Learned estimates of DFT results for possibly hypothetical materials.

| Compound | Symmetry | Theory | Refractive index at 589 nm (along c) |
|---|---|---|---|
| Br2 Cs5 F1 O1 | Immm | ML-r2SCAN+rVV10 shifted to the HSE06 gap | 1.7 |
| As1 Cs1 Eu1 | Pc | ML-r2SCAN+rVV10 shifted to the HSE06 gap | 2.6 |
| Ag1 Fr1 Te3 Ti1 | P3m1 | ML-r2SCAN+rVV10 shifted to the HSE06 gap | 3.0 |
| Ba1 Bi1 S4 Sc1 | P21/m | ML-r2SCAN shifted to the HSE06 gap+SOC | 3.2 |